Estimates, from a fitted model

# ML-estimated formation enthalpy [eV/atom]; ML-estimated total thermal conductivity [W/(cm K)]; ML-estimated Debye temperature θ_D [kelvin]
NdFe₀.₁Co₀.₉O₂.₉₈₅ = -2.59 0.041 447
MnGe₂ = -0.07 0.11 390
Al₀.₉B₀.₁H₁.₉₂ = -0.05 0.046 444
V2B29 = -0.16 0.41 1146
Nd₁₀Gd₃Sn₉Au₇ = -0.89 0.044 216
La₂Ir₁₇ = -0.18 0.20 288
Pr₂SiO₅ = -3.64 0.027 411
GeBr = -0.46 0.012 148
MnCl₃O₂ = -0.96 0.022 198
Cd₄SiC₁₂ = 0.52 0.11 330
SbF₅ = -2.26 0.026 234
TiCo₂As = -0.59 0.12 380
FeF₄ = -2.03 0.028 291
BaH₄S₃ = -0.82 0.018 223
HfCO₄ = -2.72 0.09 529
Sb3Br6Cl5 = -0.70 0.0056 121
IrF₄ = -1.48 0.033 212
YSi6WN11 = -1.14 0.08 631
monoclinic Dy(GaO₂)₃ (space group C2/c) = -2.67 0.059 479
CdTe₃I₁₂Br₂ = -0.25 0.0037 106
Fe₂.₇Co₀.₃N₁.₀₉₈ = -0.10 0.08 420
NaCu₂S₂ = -0.62 0.061 280
Ce₂Re₃Ge₅ = -0.50 0.027 268
ZnCS₃ = -0.33 0.017 267
CuIn₂ = -0.08 1.1 227
Pb12CSe3I3Br18 = -0.75 0.0030 115
Ca₉W₂Se₃O₂₄ = -2.52 0.014 398
hexagonal DyH₃ = -0.63 0.063 426
monoclinic Sr₂Gd(BO₃)₂I (space group P2₁/m) = -3.08 0.017 318
TeP₂ = -0.05 0.056 237
Y₂ZrSnO₇ = -3.38 0.018 555
Lu7Ba9O24 = -3.20 0.032 318